Estimates, from a fitted model

# ML-estimated mean atomic volume [Å³]; ML-estimated compression modulus [GPa]; ML-estimated Debye temperature θ_D [K]; ML-estimated hardness [gigapascals]
H6PtO6N2Cl2: 11.57 18 230 0.70
CsRb2InF6: 20.4 31 220 1.29
MnH11SC9Br2: 12.34 12 220 1.36
MgNiP4O12 (C2/c): 11.69 69 570 7.9
C18H4Eu12N: 16.36 54 270 4.94
K3Ba4C3O9F5: 16.34 46 290 1.93
Ba2Mg2ClF7 (P21/m): 15.54 60 350 2.15
Cs7Fe7As8O34: 16.98 43 290 4.20
YNaMo2O8: 13.12 90 370 4.06
Na3BiPCO7: 13.01 52 340 2.50
Li2TiCrO6: 11.10 65 510 4.25
LiGaP4O12: 12.27 46 480 6.1
Rb0.99Cu0.01: 89.3 2.4 56 0.111
NbAl2: 16.07 140 530 7.4
CsTbSiSe4: 30.3 22 170 2.03
K2Zn5H8Cl8O6: 16.86 22 240 1.15
CuH9P4I2Cl3O: 18.05 11 180 1.51
Na3GaAs2: 24.1 30 250 2.55
Cs2Cd3S4 (Ibam): 28.8 27 180 1.18
GdAsSe2O8: 13.98 63 330 4.01
P2H11Si3NO6: 11.06 17 350 1.97
Er3Se3Br (R-3, no. 148): 25.6 54 220 2.63
EuAgSF: 18.66 67 240 1.94
Na0.1Tl1.9TaNb2S6: 21.3 61 210 2.69
K2Zn2P3H3O12: 12.03 38 380 3.53
Mn23B6: 10.32 180 540 12.3
LiNd2TcO6: 12.02 120 410 8.1
magnesium cobalt diphosphate: 10.83 90 580 7.8
Yb5Mn4Al17Si6: 16.77 100 430 6.4
LiBPd3: 12.74 140 270 5.0
CaDy2CuO5: 12.81 140 420 8.1
Li3(ZnO2)2: 9.91 90 550 4.65